Machine-learning estimates, not calculations

formula & functional & remark & separation work [J/m²] \\
\hline
tetragonal PdHg(101) on a rhombohedral KLuS₂(101̄1) substrate & ML-estimated r2SCAN+rVV10 & this method failed a lab check: work of separation & 0.51 \\
hexagonal Dy(0001) on a zinc-blende BN(110) substrate & ML-estimated r2SCAN+rVV10 & this method failed a lab check: work of separation & 2.51 \\
hexagonal HfB₂(101̄1) on a rhombohedral CuRhO₂(011̄2) substrate & ML-estimated r2SCAN+rVV10 & this method failed a lab check: work of separation & 3.09 \\
hexagonal Mg(0001) on a tetragonal Cu₂HgSiTe₄(001) substrate & ML-estimated r2SCAN+rVV10 & this method failed a lab check: work of separation & 0.69 \\